melt-quenched amorphous (SiO2)0.78(La2O3)0.22
functional: ML-r2SCAN with HSE06's shift
remark: a learned potential made the glass; this method failed a lab check
predicted Tauc gap: 6.49 eV

MgWO4 (010) grown on Ba3SiO5 (110)
functional: ML-r2SCAN+rVV10 with HSE06 band edges
valence offset (film less substrate): -1.87 eV

film of Zn (0001) on orthorhombic perovskite-structured LaInO3 (010)
functional: ML-r2SCAN+rVV10
remark: this method failed a lab check
work of separation: 1.84 J/m²

Y2ZnS4 (space group Pnma, No. 62), Al replacing Zn (Al(Zn))
functional: ML-r2SCAN+rVV10 with HSE06 band edges
remark: further charges may be stable
transition level above valence band (+1/0): 3.26 eV

ZrSc6Bi3P3 (space group P21/c, No. 14)
functional: ML-DFT-r2SCAN
bulk modulus: 81 GPa

Zr3Cu4Si2 contact to Ga2AsSb (001)
functional: ML-r2SCAN with HSE06 band edges
remark: this method failed a lab check
electron barrier: 0.07 eV

Sr2Au3P (space group Fmmm, No. 69), (013)-oriented surface
functional: ML-DFT-PBEsol
work function: 3.35 eV

CaSiO3 (calcium metasilicate) (space group R-3, No. 148), (0001)-oriented surface
functional: ML-DFT-r2SCAN
ionization potential: 3.44 eV

melt-quenched amorphous Al0.4Zr0.35La0.25O0.176N0.999
functional: ML-r2SCAN+rVV10
remark: a learned potential made the glass
Young's modulus: 131 GPa

film of Re (0001) on rock salt-structured KCl (110)
functional: ML-r2SCAN+rVV10
remark: this method failed a lab check
work of separation: 0.52 J/m²

LiEu(SO4)2 (space group P-4n2, No. 118)
functional: ML-DFT-r2SCAN
remark: without LO-TO splitting
top optical phonon: 1230 cm⁻¹

LaZn (110)/BaMoO3 (111) junction
functional: ML-r2SCAN+rVV10
remark: this method failed a lab check
work of separation: 2.53 J/m²

ScN (100)/RuSb2 (010) junction
functional: ML-r2SCAN+rVV10
remark: this method failed a lab check
work of separation: 0.53 J/m²

monoclinic MoO2 (010)/ZnO (0001)A junction
functional: ML-r2SCAN+rVV10
remark: this method failed a lab check
work of separation: 1.84 J/m²

AuAl2 on Ge(110)
functional: ML-DFT-r2SCAN
interface energy: 0.90 J/m²

CaHfO3–CaSnO3 heterointerface, pseudomorphic on SrTiO3(001)
functional: an ML model of a dielectric-dependent hybrid with spin–orbit coupling
remark: this method failed a lab check
electron barrier from the first layer into the second: -2.02 eV

melt-quenched amorphous Si28As23Sb11Se38
functional: ML-DFT-r2SCAN
remark: a learned potential made the glass
static dielectric constant: 10.7

Li7Ba2CuN4 (space group Imm2, No. 44)
functional: ML-DFT-r2SCAN
hole mass: 1.80 m_e

Ba2SiS4 (barium thiosilicate) (space group Pnma, No. 62), (210)-oriented surface
functional: ML-r2SCAN+rVV10
surface energy: 0.53 J/m²

ThIr2Si2 (space group P4/nmm, No. 129), single Th ↔ Ir site swap, charge: 0
functional: ML-DFT-r2SCAN
energy to exchange two nearby atoms: 5.72 eV

PtGeSe (100) grown on BaHfN2 (001)
functional: ML-r2SCAN+rVV10 with HSE06 band edges
valence offset (film less substrate): -0.18 eV

Sn3SiO5 (space group Cc), (010) surface, from the bulk band edges
functional: ML-r2SCAN+U
ionization potential: 5.19 eV

Hf3Ti gate electrode on Al2O3, with 4.5 O/nm² at the interface
functional: ML-DFT-r2SCAN
remark: a learned potential made the glass; this method failed a lab check
effective work function: 3.61 eV

R-3 ZnSnF6(01-12) on Pnna BiTaO4(010)
functional: ML-r2SCAN+rVV10
remark: this method failed a lab check
work of separation: 0.16 J/m²